Estimated by a model fitted to DFT

Within ML-r2SCAN+rVV10, P63/mmc Re(10-10) on I-42d AgGaSe2(101) (remark: this method failed a lab check: work of separation) is found to have a work of separation per unit area of 2.26 J/m^2.
Within ML-r2SCAN+rVV10, R-3m NaTmS2(10-14) on P4mm BaTiO3(100) is found to have a work of separation per unit area of 1.74 J/m^2.
Within ML-r2SCAN+rVV10, Fm-3m NaF(100) on P-4m2 CdZnTe2(001) [zincblende (100)] is found to have a work of separation per unit area of 0.38 J/m^2.
CuAlS₂(101) (I4̄2d) with a CuAl₂(101) (I4/mcm) overlayer was studied in ML-r2SCAN+rVV10 (remark: this method failed a lab check: work of separation), where its work of separation per unit area equals 1.15 J/m^2.
Within ML-r2SCAN+rVV10, Im-3m Li(100) on Fd-3m ScNi2(110) is found to have a work of separation per unit area of 2.23 J/m^2.
Within ML-r2SCAN+rVV10, Fe(110) (Im3̄m) with a CuAl₂(110) (I4/mcm) overlayer is found to have a work of separation per unit area of 4.02 J/m^2.
Ca(001) in contact with VN(110) (rock salt type) was studied in ML-r2SCAN+rVV10 (remark: this method has passed no lab check, and failed one on pairs that react), where its interface separation energy equals 2.62 J/m^2.
Pm-3m Ni3Si(100) on Pnma NiGe(001) was studied in ML-r2SCAN+rVV10, where its work of separation per unit area equals 3.9 J/m^2.
KTbS₂(101̄1) (R3̄m) with a ScS(100) (Fm3̄m) overlayer was studied in ML-r2SCAN+rVV10 (remark: this method failed a lab check: work of separation), where its work of separation per unit area equals 0.53 J/m^2.
Pm-3m Ti3InN(100) on Fm-3m Ag(111) was studied in ML-r2SCAN+rVV10, where its work of separation per unit area equals 2.19 J/m^2.
AlSb(100) (F4̄3m) with a Ti₃O(0001) (P3̄1c) overlayer was studied in ML-r2SCAN+rVV10 (remark: this method failed a lab check: work of separation), where its work of separation per unit area equals 2.8 J/m^2.
Within ML-r2SCAN+rVV10, Fm-3m ZrC(100) on Fd-3m La2Sn2O7(100) (remark: this method failed a lab check: work of separation) is found to have a work of separation per unit area of 1.74 J/m^2.